crystal  space group  theory  static εr
Sr3NbGa3Si3O16  P21  ML-r2SCAN  11.0
MgMn5O8  I-4m2, tetragonal  ML-r²SCAN+U and HSE06  10.6
Ca2NiPtO6  P312, trigonal  ML-r²SCAN+U and HSE06  12.8
ordered AgInSe1.5S0.5  C2, monoclinic  ML-r²SCAN and r²SCAN+rVV10  10.8
Sr2Cd2HgTe4S3  C2/c, monoclinic  ML-r²SCAN and r²SCAN+rVV10  16.7
C8H8Cl2N4Pd  P-1, triclinic  ML-r²SCAN and r²SCAN+rVV10  4.36
GdCr3V4O16  C222  ML-r2SCAN  12.1
CsInMgTe3  P4/nbm  ML-r²SCAN and r²SCAN+rVV10  9.1